Machine-learning estimates, not calculations

When P21/c MoO2(10-1) on a P21212 Pd7Se4(010) substrate is calculated with estimated r2SCAN+rVV10, the work of separation is 0.94 J/m². We ran estimated r2SCAN+rVV10 on I4/m Ga2Te5(101) on a R-3c NaNO3(10-14) substrate and found that its work of separation is 0.21 J/m². When P4/mmm TaRu(101) on a Pnnm CaCl2(100) substrate is calculated with estimated r2SCAN+rVV10 (remark: this method failed a lab check: work of separation), the work of separation is 0.78 J/m². When Zn(0001) on Nb2O5(110) (B-type pentoxide type) is calculated with estimated r2SCAN+rVV10 (remark: this method failed a lab check: a work of adhesion's change between two substrates), the work of separation is 0.68 J/m². We ran estimated r2SCAN+rVV10 on Pm-3m UO3(100) on a Fm-3m CaSe(100) substrate and found that its work of separation is 0.64 J/m². We ran estimated r2SCAN+rVV10 on I4/mcm Cr5B3(112) on a P6/mmm ThNi2(10-10) substrate and found that its work of separation is 5.19 J/m². When P63/mmc Be(10-11) on a Pm-3m TmTl(111) substrate is calculated with estimated r2SCAN+rVV10, the work of separation is 2.2 J/m². When F-43m ZnS(111)A on Fd-3m Si(111) is calculated with estimated r2SCAN+rVV10, the work of separation is 1.53 J/m².